A fitted model's guesses

Task: estimate the ML-r²SCAN+U shifted to the HSE06 gap result for Eu₃CoTa₂O₉ [P3̄m1].
Answer: refractive index at 589 nm 2.4

Task: estimate the ML-r²SCAN shifted to the HSE06 gap result for Tl₂UGe₂O₈ [P1̄].
Answer: refractive index at 589 nm 1.9

Task: estimate the ML-r²SCAN shifted to the HSE06 gap result for RaErGaTeO₆ [C2].
Answer: refractive index at 589 nm 2.0

Q: What does ML-r²SCAN+U shifted to the HSE06 gap give for MnHoP₂O₇ [P4₂]?
A: The refractive index at 589 nm is 1.7.

Task: estimate the ML-r²SCAN+rVV10 shifted to the HSE06 gap result for C14H14Cl2N4Pb [P2/c].
Answer: refractive index at 589 nm 1.9

Q: What does ML-r²SCAN shifted to the HSE06 gap + spin-orbit coupling give for Cs4SSe [P4/mmm]?
A: The refractive index at 589 nm is 2.0.

Q: What does ML-r²SCAN+rVV10 shifted to the HSE06 gap give for SrZnMnTe₃ [Cmcm]?
A: The refractive index at 589 nm is 3.2.

Task: estimate the ML-r²SCAN+rVV10 shifted to the HSE06 gap result for Ga₂Al₂Si₁₁C₁₁O₆ [P3m1].
Answer: refractive index at 589 nm 2.3